We used a machine-learned model to estimate what the named method would give for every value below; these are not calculations or measurements. Some random noise has been added.

Using estimated r2SCAN+rVV10, we find that the work of separation (relaxed, with the impurity staying on whichever surface gives the lower energy) for the interface between Ir(001) and Ni2Si(210) (Co2Si structure) containing an amount of Mn equivalent to 0.88 ML (remark: this method has passed no lab check, and failed one on pairs that react) is 4.81 J/m².
When the Rh(111)/Si-ended X1 oxyorthosilicate-type La2SiO5(010) interface with F at a dose of 1.1e15 cm^-2 (remark: not checked against measurements) is treated with estimated r2SCAN, the relaxed film-substrate work of separation is 0.89 J/m².
As for the Ag(111)/rhenium diboride-type ReB2(11-20) boundary decorated with 8.0e14 Si atoms per square centimetre (remark: not checked against measurements), the relaxed adhesion energy (work per area to split the interface, minimized over which surface keeps the impurity) with estimated r2SCAN comes out at 1.1 J/m².
Here the interfacial work of separation for a film of Pt(001) on delafossite-type PdCoO2(01-12) with 10.2 atoms/nm² of B at the interface (remark: this method has passed no lab check, and failed one on pairs that react) is given by estimated r2SCAN+rVV10 as 2.7 J/m2.
With the estimated r2SCAN functional, the relaxed work of separation for the Rh(001)-on-ZrSiO4(101) (zircon structure) interface carrying 6.8 H atoms per square nanometre (remark: not checked against measurements) works out to about 1.04 J/m².
With exchange and correlation described by estimated r2SCAN+rVV10, the relaxed separation work (lower of the values for leaving the impurity on the film or on the substrate) for Ta(110) on Al2O3(11-20) (corundum structure) with 4.2e14 atoms/cm² of N trapped beneath the film (remark: this method failed a lab check: a work of adhesion's change between two substrates) is 2.3 J/m2.
Q: What is the estimated r2SCAN impurity-modified work of separation for a layer of Ir(111) on a substrate of rutile-type RuO2(110) with B at a dose of 8.9e14 cm^-2 sandwiched between them (remark: not checked against measurements)? A: 2.9 J/m2.
According to estimated r2SCAN, the relaxed separation work (lower of the values for leaving the impurity on the film or on the substrate) for WB(110) (α-MoB structure) coated with NiAl(110), with B at 8.9 atoms per nm² at the boundary (remark: not checked against measurements) equals 2.8 J/m².
The estimated r2SCAN+rVV10 work of adhesion (energy per area to part the interface into relaxed surfaces, leaving the impurity where the energy is lower) for Cu3Au(111) on rutile-type IrO2(110) with an amount of B equivalent to 0.85 ML between them (remark: this method has passed no lab check, and failed one on pairs that react) is 1.9 J/m².
